Surrogate-model predictions

| crystal | functional | remark | work of separation [J/m²] |
|---|---|---|---|
| Cmc21 Sr2Nb2O7(010) on R-3m KTbS2(10-14) | estimated r2SCAN+rVV10 | - | 0.69 |
| Pm3̄m SrMg(100) on top of F4̄3m ScPtSb(100) | estimated r2SCAN+rVV10 | this method failed a lab check: work of separation | 1.74 |
| P4/mbm Mo3B2(110) on Pm-3m NdHg(110) | estimated r2SCAN+rVV10 | - | 3.19 |
| P4/mcc NbTe₄(110) on top of Fm3̄m NaI(100) | estimated r2SCAN+rVV10 | this method failed a lab check: work of separation | 0.18 |
| I4/mmm La₂BiO₂(101) on top of Fm3̄m GeTe(111) | estimated r2SCAN+rVV10 | this method failed a lab check: work of separation | 1.11 |
| I4/mmm ZrAl₃(001) on top of P6̄m2 WN(101̄0) | estimated r2SCAN+rVV10 | - | 2.85 |
| TiAl(101)/La-terminated La₂SiO₅(010) (X1 oxyorthosilicate structure) | estimated r2SCAN+rVV10 | this method failed a lab check: a work of adhesion's change between two substrates | 1.46 |
| P6̄m2 MoC(101̄0) on top of Pm3̄m SrHg(111) | estimated r2SCAN+rVV10 | - | 2.03 |
| Pmn2₁ WTe₂(001) on top of Fd3̄m YIr₂(111) | estimated r2SCAN+rVV10 | - | 1.7 |
| P63/mmc MnSb(10-10) on Cmcm Zr3AlN(021) | estimated r2SCAN+rVV10 | - | 2.33 |
| I4/m Ta₄N₅(001) on top of C2/m TaAs₂(201̄) | estimated r2SCAN+rVV10 | - | 1.72 |
| Pnma TiB(001) on top of Fd3̄m CoCr₂O₄(100) | estimated r2SCAN+rVV10 | this method failed a lab check: work of separation | 4.95 |
| Pnnm Bi₂O₂S(021) on top of P3̄m1 Nd₂O₂Se(0001) | estimated r2SCAN+rVV10 | - | 0.83 |
| P6/mmm YCu₅(101̄0) on top of Im3̄m W(100) | estimated r2SCAN+rVV10 | - | 4.27 |
| P6/mmm MgB2(10-10) on F-43m InSb(110) | estimated r2SCAN+rVV10 | this method failed a lab check: work of separation | 1.18 |
| Pm3̄m ZrRh₃(110) on top of Aem2 Bi₂TeO₅(100) | estimated r2SCAN+rVV10 | this method failed a lab check: work of separation | 1.72 |
| P4/mbm YB₄(001) on top of P4/mmm CoPt(001) | estimated r2SCAN+rVV10 | - | 5.16 |
| P6₃/mmc CaIn₂P₂(0001) on top of P2₁2₁2₁ ZnO₂H₂(001) | estimated r2SCAN+rVV10 | - | 1.26 |
| P2₁/m TiS₃(001) on top of P1̄ HfZrO₄(001) [baddeleyite (001)] | estimated r2SCAN+rVV10 | - | 0.34 |
| Pm3̄m TbZn(111) on top of P6/mmm BaAg₅(0001) | estimated r2SCAN+rVV10 | - | 2.08 |
| Pm3̄m TlBr(100) on top of I4̄2m Cu₂HgGeS₄(001) | estimated r2SCAN+rVV10 | - | 0.34 |
| P4/mmm CoPt(100) on P63mc GaN(10-10) | estimated r2SCAN+rVV10 | this method failed a lab check: work of separation | 2.12 |
| P3̄1c Ti₆O(0001) on top of Cmc2₁ Ge₂ON₂(100) | estimated r2SCAN+rVV10 | this method failed a lab check: work of separation | 4.65 |
| Fd3̄m TiW(111) [bcc (111)] on top of Pm3̄m Cu₃Au(111) | estimated r2SCAN+rVV10 | - | 3.37 |
| Y(0001) on WSi2(001) (molybdenum disilicide structure) | estimated r2SCAN+rVV10 | this method has passed no lab check, and failed one on pairs that react | 3.91 |
| Pm-3m LaSn3(110) on Pnma CaZrO3(100) | estimated r2SCAN+rVV10 | this method failed a lab check: work of separation | 1.02 |
| P6₃/mmc PdTe(101̄1) on top of P6₃/mmc Zr₂N₂S(0001) | estimated r2SCAN+rVV10 | this method failed a lab check: work of separation | 0.73 |
| Sc(0001)/ReO₃(110) (rhenium trioxide structure) | estimated r2SCAN+rVV10 | this method has passed no lab check, and failed one on pairs that react | 4.08 |
| CuAu(101) on ZrSi(210) (FeB structure) | estimated r2SCAN+rVV10 | this method has passed no lab check, and failed one on pairs that react | 2.8 |
| Fm3̄m Co(111) on top of C2/c SnNb₂O₆(001) | estimated r2SCAN+rVV10 | this method failed a lab check: work of separation | 1.55 |
| P42/nmc ZrO2(001) on F-43m BeS(110) | estimated r2SCAN+rVV10 | - | 0.76 |
| P4/mmm NbIr(110) on top of I4̄ Zr₃Te(110) | estimated r2SCAN+rVV10 | - | 4.68 |